Crystal & Symmetry & Method & Remark & Result \\
\hline
amorphous Ga$_{19}$Ge$_{38}$Se$_{43}$ (at.%) & - & an ML model of a learned potential & - & mass density 4.75 g/cm3 \\
1L-PdSe$_2$ contacted by NiSi$_2$ (111) & - & ML-r²SCAN+rVV10 & - & unrelaxed work of separation W$_{sep}$ 1.84 J/m² \\
amorphous Ta$_{0.61}$Si$_{0.39}$O$_{1.94}$N$_{0.24}$ & - & ML-r2SCAN & a learned potential made the glass & estimated bandgap energy with band tails included 3.04 eV \\
Cd$_2$K$_2$OS$_2$ & P$\bar{1}$, No. 2 & ML-r²SCAN+rVV10 & - & effective mass of a hole (m*$_h$) 1.97 m_e \\
Mg2SnGeP4 & I-42d & ML-r²SCAN, quasi-harmonic to first order & - & direction-averaged linear expansion coefficient α$_L$(300 K) computed with the r2SCAN functional 4.7 ppm/°C \\
HgO$_4$Sc$_2$ & P$\bar{1}$, No. 2 & ML-r2SCAN & - & estimated band gap E$_g$ 2.69 eV \\
CuITe & P4$_2$/mmc, No. 131 & ML-r2SCAN & - & estimated band gap E$_g$ 0.17 eV \\
amorphous As$_{24}$S$_{76}$ (at.%) & - & ML-r²SCAN+D3 & a learned potential made the glass & formation energy per atom 0.00 eV/atom \\